ML estimates for known or invented materials.

1. RbEuH3 [Pm-3m]: ML-r²SCAN abs. cross section per particle volume (small sphere in water, 400–700 nm) 6.1 μm²/μm³
2. Ni<sub>9</sub>Mn<sub>2</sub>Nb [No. 123]: ML-r²SCAN abs. cross section per particle volume (small sphere in water, 400–700 nm) 9 μm²/μm³
3. Fe2Ru5Zn [I4/mmm]: ML-r²SCAN abs. cross section per particle volume (small sphere in water, 400–700 nm) 7.6 μm²/μm³
4. InPd<sub>6</sub>Ba<sub>2</sub>Ge [No. 12]: ML-r²SCAN abs. cross section per particle volume (small sphere in water, 400–700 nm) 18 μm²/μm³
5. Zn<sub>3</sub>In<sub>4</sub>Ca<sub>2</sub>Ge [No. 115]: ML-r²SCAN abs. cross section per particle volume (small sphere in water, 400–700 nm) 11 μm²/μm³
6. Ga<sub>2</sub>Pd<sub>6</sub>Cu [No. 12]: ML-r²SCAN abs. cross section per particle volume (small sphere in water, 400–700 nm) 22 μm²/μm³
7. V<sub>3</sub>PAs [No. 63]: ML-r²SCAN abs. cross section per particle volume (small sphere in water, 400–700 nm) 15 μm²/μm³
8. Ag<sub>2</sub>Fe<sub>2</sub>Zn<sub>3</sub>Mg<sub>20</sub>Y<sub>3</sub> [No. 12]: ML-r²SCAN abs. cross section per particle volume (small sphere in water, 400–700 nm) 15 μm²/μm³
9. RuPd<sub>12</sub>NiZn<sub>5</sub>Mg [No. 5]: ML-r²SCAN abs. cross section per particle volume (small sphere in water, 400–700 nm) 16 μm²/μm³
10. La4ON3 [Pm-3m]: ML-r²SCAN abs. cross section per particle volume (small sphere in water, 400–700 nm) 7.9 μm²/μm³
11. VNb<sub>3</sub>Te<sub>2</sub>As<sub>2</sub> [No. 156]: ML-r²SCAN abs. cross section per particle volume (small sphere in water, 400–700 nm) 12 μm²/μm³
12. GaYNb<sub>4</sub> [No. 124]: ML-r²SCAN abs. cross section per particle volume (small sphere in water, 400–700 nm) 13 μm²/μm³
13. In<sub>6</sub>IrMg<sub>12</sub> [No. 148]: ML-r²SCAN abs. cross section per particle volume (small sphere in water, 400–700 nm) 9.0 μm²/μm³
14. Zr<sub>3</sub>Ru<sub>2</sub>FZn<sub>3</sub> [No. 189]: ML-r²SCAN abs. cross section per particle volume (small sphere in water, 400–700 nm) 12 μm²/μm³
15. Ag2Au2Ga3 [C2/m]: ML-r²SCAN abs. cross section per particle volume (small sphere in water, 400–700 nm) 12 μm²/μm³
16. GaCe<sub>3</sub>N [No. 221]: ML-r²SCAN abs. cross section per particle volume (small sphere in water, 400–700 nm) 21 μm²/μm³
17. Sr2Zn3Ga9Co2 [P4/mbm]: ML-r²SCAN abs. cross section per particle volume (small sphere in water, 400–700 nm) 10 μm²/μm³
18. Al<sub>3</sub>RuCa<sub>2</sub>Ge<sub>4</sub> [No. 115]: ML-r²SCAN abs. cross section per particle volume (small sphere in water, 400–700 nm) 13 μm²/μm³
19. Pd<sub>4</sub>Ca<sub>2</sub>GeSb<sub>3</sub> [No. 115]: ML-r²SCAN abs. cross section per particle volume (small sphere in water, 400–700 nm) 32 μm²/μm³
20. ErLaTe<sub>2</sub> [No. 166]: ML-r2SCAN+rVV10 abs. cross section per particle volume (small sphere in water, 400–700 nm) 27 μm²/μm³
21. Zn<sub>2</sub>SnPd<sub>7</sub>As<sub>2</sub> [No. 139]: ML-r²SCAN abs. cross section per particle volume (small sphere in water, 400–700 nm) 19 μm²/μm³
22. Bi<sub>3</sub>UMg<sub>24</sub>Sr<sub>9</sub> [No. 164]: ML-r²SCAN abs. cross section per particle volume (small sphere in water, 400–700 nm) 21 μm²/μm³
23. U3Co2C5 [I4/mmm]: ML-r²SCAN abs. cross section per particle volume (small sphere in water, 400–700 nm) 14 μm²/μm³
24. TiNiSi-type AlPdHo: ML-r²SCAN abs. cross section per particle volume (small sphere in water, 400–700 nm) 19 μm²/μm³